Estimates for ideal, clean interfaces

Crystal, Method, Remark, W_sep [J/m^2]
C2/m CuAl(10-1) on Pm-3m SrHg(100), ML-estimated r2SCAN+rVV10, -, 2.09
P42/mnm iridium oxide (110)/P-3m1 calcium magnesium nitride (0001), ML-estimated r2SCAN+rVV10, this method failed a lab check: work of separation, 1.79